{"formula": "amorphous Sb41Si12Se20Te27", "xc": "ML-r²SCAN+D3", "remark": "a learned potential made the glass", "estimated E_g excluding tail states [eV]": 1.18}
{"formula": "amorphous As26Si26Se32Te16", "xc": "ML-HSE06 hybrid DFT", "remark": "a learned potential made the glass", "estimated E_g excluding tail states [eV]": 2.10}
{"formula": "amorphous 43.3SiO2–15.3Ta2O5–29.3TiO2–12.1Y2O3 (mol%)", "xc": "ML-HSE06 hybrid DFT", "remark": "a learned potential made the glass", "estimated energy gap including band tails [eV]": 4.58}
{"formula": "amorphous Sb21Ge25Si7Te40Se7", "xc": "ML-HSE06 hybrid DFT", "remark": "a learned potential made the glass", "estimated E_g excluding tail states [eV]": 1.34}
{"formula": "amorphous Si0.58Sc0.42O1.131N0.44", "xc": "ML-r2SCAN meta-GGA", "remark": "a learned potential made the glass", "estimated energy gap including band tails [eV]": 3.23}
{"formula": "amorphous Si51Y28Ti21 oxide", "xc": "ML-HSE06 hybrid DFT", "remark": "a learned potential made the glass", "estimated energy gap including band tails [eV]": 4.65}
{"formula": "amorphous 46.5Al2O3–28.9La2O3–19.3SiO2–5.3TiO2 (mol%)", "xc": "ML-r2SCAN meta-GGA", "remark": "a learned potential made the glass", "estimated energy gap including band tails [eV]": 3.87}
{"formula": "amorphous Sb91Mg9 oxynitride with 37% N", "xc": "ML-HSE06 hybrid DFT", "remark": "a learned potential made the glass", "estimated energy gap including band tails [eV]": 2.52}
{"formula": "amorphous As53Ta47 oxide", "xc": "ML-HSE06 hybrid DFT", "remark": "a learned potential made the glass", "estimated energy gap including band tails [eV]": 4.54}
{"formula": "amorphous As24Ge17S39Se20", "xc": "ML-HSE06 hybrid DFT", "remark": "a learned potential made the glass", "estimated E_g excluding tail states [eV]": 2.59}
{"formula": "amorphous Ga19Sb11Se27Te43", "xc": "ML-r²SCAN+D3", "remark": "a learned potential made the glass", "estimated E_g excluding tail states [eV]": 1.14}
{"formula": "amorphous Ge23Te65Se12", "xc": "ML-r²SCAN+D3", "remark": "a learned potential made the glass", "estimated E_g excluding tail states [eV]": 1.01}
{"formula": "amorphous Si79Al12Sc9 oxynitride with 34% N", "xc": "ML-HSE06 hybrid DFT", "remark": "a learned potential made the glass", "estimated energy gap including band tails [eV]": 4.31}
{"formula": "amorphous Sb12Si8S53Te27", "xc": "ML-r²SCAN+D3", "remark": "a learned potential made the glass", "estimated E_g excluding tail states [eV]": 1.31}
{"formula": "amorphous As71Mg29 oxide", "xc": "ML-HSE06 hybrid DFT", "remark": "a learned potential made the glass", "estimated energy gap including band tails [eV]": 4.42}
{"formula": "amorphous 82SiO2–11SrO–7MgO (mol%)", "xc": "ML-HSE06 hybrid DFT", "remark": "a learned potential made the glass", "estimated energy gap including band tails [eV]": 5.55}
{"formula": "amorphous As36Se64", "xc": "ML-HSE06 hybrid DFT", "remark": "a learned potential made the glass", "estimated E_g excluding tail states [eV]": 2.19}
{"formula": "amorphous Y49Sb45Al6 oxynitride with 30% N", "xc": "ML-HSE06 hybrid DFT", "remark": "a learned potential made the glass", "estimated energy gap including band tails [eV]": 3.11}
{"formula": "amorphous Ge27Sb25As6Se42", "xc": "ML-r²SCAN+D3", "remark": "a learned potential made the glass", "estimated E_g excluding tail states [eV]": 1.23}
{"formula": "amorphous Si32As8Se60", "xc": "ML-HSE06 hybrid DFT", "remark": "a learned potential made the glass", "estimated E_g excluding tail states [eV]": 2.84}
{"formula": "amorphous As8Ga8S84", "xc": "ML-HSE06 hybrid DFT", "remark": "a learned potential made the glass", "estimated E_g excluding tail states [eV]": 2.58}
{"formula": "amorphous Ge24S64Ga12", "xc": "ML-r²SCAN+D3", "remark": "a learned potential made the glass", "estimated E_g excluding tail states [eV]": 2.15}
{"formula": "amorphous Sb19Ge8Te73", "xc": "ML-HSE06 hybrid DFT", "remark": "a learned potential made the glass", "estimated E_g excluding tail states [eV]": 1.14}
{"formula": "amorphous Sb13Ge5Te82", "xc": "ML-HSE06 hybrid DFT", "remark": "a learned potential made the glass", "estimated E_g excluding tail states [eV]": 1.10}